Surrogate-model predictions

| Formula | Theory | Remark | Result |
|---|---|---|---|
| P63/mmc Er(10-11) on Fm-3m CaF2(111) | ML-r2SCAN+rVV10 | this method failed a lab check: work of separation | work of interfacial separation 0.89 J/m² |
| P63/mmc Ti(0001) on Pm-3m LaMg(111) | ML-r2SCAN+rVV10 | - | work of interfacial separation 2.58 J/m² |
| Pt(100) [Fm-3m]/NiSi2(111) [Fm-3m] interface | ML-r2SCAN+rVV10 | - | work of interfacial separation 4.45 J/m² |
| Fm-3m Cu(100) on R-3m SrSn2As2(0001) | ML-r2SCAN+rVV10 | - | work of interfacial separation 1.33 J/m² |
| YNi2(111) [Fd-3m]/SrTl(111) [Pm-3m] interface | ML-r2SCAN+rVV10 | - | work of interfacial separation 1.92 J/m² |
| Cr3C(011) [Pnma]/La2O2S(01-11) [P-3m1] interface | ML-r2SCAN+rVV10 | this method failed a lab check: work of separation | work of interfacial separation 1.77 J/m² |
| Pnma SrNbO3(010) on P63/mmc NiSb(10-11) | ML-r2SCAN+rVV10 | - | work of interfacial separation 2.31 J/m² |
| Sb2Se3(100) [Pnma]/SrWO4(001) [I41/a] interface | ML-r2SCAN+rVV10 | - | work of interfacial separation 0.27 J/m² |
| Fm-3m Tl2PtCl6(111) on R-3m Ba3Nb2O8(0001) | ML-r2SCAN+rVV10 | - | work of interfacial separation 0.4 J/m² |
| Pb(110) [Fm-3m]/Nb(100) [Im-3m] interface | ML-r2SCAN+rVV10 | - | work of interfacial separation 2.49 J/m² |
| P6/mmm YbSi2(11-21) on Fm-3m Co(100) | ML-r2SCAN+rVV10 | - | work of interfacial separation 3.57 J/m² |
| P-62m Pt2Ge(10-10) on Fd-3m ScNi2(100) | ML-r2SCAN+rVV10 | - | work of interfacial separation 4.67 J/m² |
| Ti2InN(0001) [P63/mmc]/AlF3(0001) [R-3c] interface | ML-r2SCAN+rVV10 | this method failed a lab check: work of separation | work of interfacial separation 1.92 J/m² |
| V(110) [Im-3m]/TlAgTe(001) [Pnma] interface | ML-r2SCAN+rVV10 | this method failed a lab check: work of separation | work of interfacial separation 2.04 J/m² |
| Im-3m Li(111) on Pm-3m YZn(111) | ML-r2SCAN+rVV10 | - | work of interfacial separation 1.81 J/m² |
| DyH2(111) [Fm-3m]/MgB2(10-10) [P6/mmm] interface | ML-r2SCAN+rVV10 | - | work of interfacial separation 3.18 J/m² |
| NiSi(001) [Pnma]/BeS(100) [F-43m] interface | ML-r2SCAN+rVV10 | this method failed a lab check: work of separation | work of interfacial separation 1.54 J/m² |
| Re(0001) [P63/mmc]/MgAu(111) [Pm-3m] interface | ML-r2SCAN+rVV10 | - | work of interfacial separation 2.61 J/m² |
| niobium monoxide-structured NbO(110)/Ni(001) interface | ML-r2SCAN+rVV10 | this method has passed no lab check, and failed one on pairs that react | work of separation (WoS) 3.81 J/m² |
| antifluorite-structured Li2O(111)/Ca(111) interface | ML-r2SCAN+rVV10 | this method failed a lab check: a work of adhesion's change between two substrates | work of separation (WoS) 0.36 J/m² |
| CaTiO3(100) [Pnma]/TiO2(101) [I41/amd] interface | ML-r2SCAN+rVV10 | - | work of interfacial separation 1.36 J/m² |
| PtP2(110) [Pa-3]/SnO2(100) [P42/mnm] interface | ML-r2SCAN+rVV10 | - | work of interfacial separation 1.46 J/m² |
| InGaSb2(001) [P-4m2] [zincblende (100)]/ZnSe2(100) [Pa-3] interface | ML-r2SCAN+rVV10 | - | work of interfacial separation 0.61 J/m² |
| Pnma IrGe(001) on Pnma BaI2(101) | ML-r2SCAN+rVV10 | this method failed a lab check: work of separation | work of interfacial separation 0.57 J/m² |
| Sr(10-11) [P63/mmc]/RbHoS2(10-14) [R-3m] interface | ML-r2SCAN+rVV10 | this method failed a lab check: work of separation | work of interfacial separation 0.94 J/m² |
| Fm-3m Rh(111) on Fm-3m GeTe(100) | ML-r2SCAN+rVV10 | this method failed a lab check: work of separation | work of interfacial separation 2.44 J/m² |
| Ti2O(10-10) [P-3m1]/Mg2PN3(100) [Cmc21] interface | ML-r2SCAN+rVV10 | this method failed a lab check: work of separation | work of interfacial separation 2.05 J/m² |
| P4/nmm ZrS(001) on P-3m1 BaMg2As2(10-11) | ML-r2SCAN+rVV10 | this method failed a lab check: work of separation | work of interfacial separation 0.47 J/m² |
| Fm-3m PtSn2(111) on R-3m SmSI(0001) | ML-r2SCAN+rVV10 | this method failed a lab check: work of separation | work of interfacial separation 0.35 J/m² |
| Cmcm BaPd(111) on P6/mmm YCo5(10-10) | ML-r2SCAN+rVV10 | - | work of interfacial separation 2.84 J/m² |
| TaB(111) [Cmcm]/NbSb2(20-1) [C2/m] interface | ML-r2SCAN+rVV10 | - | work of interfacial separation 2.33 J/m² |
| OsAl2(001) [I4/mmm]/RuTe2(110) [Pa-3] interface | ML-r2SCAN+rVV10 | - | work of interfacial separation 2.01 J/m² |